Estimates, from a fitted model

Columns: ML-estimated melting point [K]; ML-estimated formation enthalpy [eV atom⁻¹]; ML-estimated highest zone-center phonon frequency [cm⁻¹]
Sn(Nb₃S₄)₂ | 1773 -1.15 430
PbCrF5 | 1020 -2.70 610
Ba₂MgSbN | 1357 -0.94 530
Ga₄PbTe₃ | 842 -0.39 210
K₂LaF₅ | 1211 -3.74 380
CsCu | 566 0.10 170
KH₃O₂ | 523 -1.33 3500
Ir2CoAs | 1514 -0.15 250